At the ML-r2SCAN0 level, orthorhombic GaO₃Tl (space group Pnma) shows a high-frequency relative permittivity of 5.17.

At the ML-r2SCAN+rVV10 level, LaH9 (space group P-3m1) shows a B0 of 35.3 GPa.

At the ML-HSE06 hybrid DFT level, amorphous Sb20Ga11S37Te32 (remark: a learned potential made the glass) shows a predicted band gap excluding tail states of 1.53 eV.

According to ML-r2SCANh, triclinic Cr₃GaS₅ (space group P1) has a formation energy per atom of -0.94 eV per atom.